# Surrogate-model predictions for real and hypothetical materials

Compound  Symmetry  System  Method  Remark  Result
Zr₂CeC₂N  P4/nmm, tetragonal  -  ML-PBEsol  -  bulk modulus K 198 GPa
iridium  Fm3̄m, cubic  dilute In impurity  ML-r²SCAN  -  enthalpy of dissolution of the solute from its elemental form 0.51 eV
Pa2NbPO6  C2/m  -  ML-r²SCAN  without LO-TO splitting  top zone-centre optical mode 751 1/cm
GdBiO₃  R3c, rhombohedral  -  ML-r²SCAN  without LO-TO splitting  top zone-centre optical mode 599 1/cm